Estimates for ideal, clean interfaces

- Ni(001) in contact with rock salt-structured BaO(110): surrogate r2SCAN+rVV10 (remark: this method failed a lab check: a work of adhesion's change between two substrates) ideal work of separation (W_sep) 1.44 J/m²
- RuO₂(100) [P4₂/mnm] grown on Nb₂B₃(111) [Cmcm]: surrogate r2SCAN+rVV10 separation work 3.38 J/m²
- KNdTe₂(0001) [R-3m] grown on PbI₂(0001) [P6₃mc] [4H polytype]: surrogate r2SCAN+rVV10 separation work 0.24 J/m²
- Imm2 Cu2GeTe3(101) on P63/mmc Mo2GaC(0001): surrogate r2SCAN+rVV10 separation work 2.92 J/m²
- CuAu(101) on LaPO4(001) (monazite structure): surrogate r2SCAN+rVV10 (remark: this method failed a lab check: a work of adhesion's change between two substrates) ideal work of separation (W_sep) 0.7 J/m²
- NiSi(011) [Pnma] grown on NbAs(001) [I4₁md]: surrogate r2SCAN+rVV10 separation work 4.09 J/m²
- P21/c MoO2(10-1) on R-3m Bi4Se3(0001): surrogate r2SCAN+rVV10 separation work 0.41 J/m²
- Tl(0001) [P6₃/mmc] grown on Ba₃P₄(100) [Fdd2]: surrogate r2SCAN+rVV10 (remark: this method failed a lab check: work of separation) separation work 0.8 J/m²
- Ce(001) in contact with delafossite-structured PdCoO₂(01−12): surrogate r2SCAN+rVV10 (remark: this method has passed no lab check, and failed one on pairs that react) ideal work of separation (W_sep) 3.73 J/m²
- I4/mmm TiAl3(001) on P212121 Ag2GeO3(001): surrogate r2SCAN+rVV10 (remark: this method failed a lab check: work of separation) separation work 2.96 J/m²
- Zr(10-11) [P6₃/mmc] grown on PdCu₃(100) [Pm-3m]: surrogate r2SCAN+rVV10 separation work 3.93 J/m²
- I41/a SrAu2O4(112) on F-43m ScAuSn(110): surrogate r2SCAN+rVV10 separation work 3.44 J/m²